A fitted model's guesses for real and hypothetical materials (not calculations)

ML-HSE predicts that the (11$\bar{1}$) face of SnHg$_{2}$Te$_{2}$Se$_{2}$ (P2$_{1}$/m) (from the bulk band edges) has an ionization energy of 5.47 eV.
ML-HSE gives the (0001) face of AuBa$_{2}$N (R$\bar{3}$m) (from the bulk band edges) an ionization energy of 4.17 eV.
ML-r2SCAN+rVV10 predicts that the (010) face of Cd$_{2}$RaTe$_{3}$ (Cc) (from the bulk band edges) has an ionization energy of 5.04 eV.
ML-r²SCAN predicts that the (001) face of GeHfS$_{4}$ (I$\bar{4}$) (from the bulk band edges) has an ionization energy of 6.80 eV.
ML-HSE gives the (10-1) surface of Gd2GeO5 (P21/c) (from the bulk band edges) an ionization energy of 7.52 eV.
ML-HSE predicts that the (10-10) surface of RuO2 (P-3m1) (from the bulk band edges) has an ionization energy of 6.90 eV.
ML-HSE gives the (100) face of Sn$_{3}$HfO$_{5}$ (Pcca) (from the bulk band edges) an ionization energy of 5.05 eV.
ML-r2SCAN+rVV10 gives the (001) face of ordered Ba$_{0.5}$Sr$_{0.5}$AlInTe$_{4}$ (P4/nbm) (from the bulk band edges) an ionization energy of 4.01 eV.
ML-r²SCAN gives the (010) surface of HfTi3O8 (P-1) (from the bulk band edges) an ionization energy of 7.63 eV.
ML-r²SCAN predicts that the (0001) face of AgFeSe$_{2}$O$_{6}$ (R$\bar{3}$) (from the bulk band edges) has an ionization energy of 5.49 eV.
ML-HSE predicts that the (001) face of Fe$_{2}$BiSbO$_{8}$ (Imm2) (from the bulk band edges) has an ionization energy of 8.10 eV.
ML-HSE predicts that the (010) face of IrSnS (P2$_{1}$/c) (from the bulk band edges) has an ionization energy of 5.19 eV.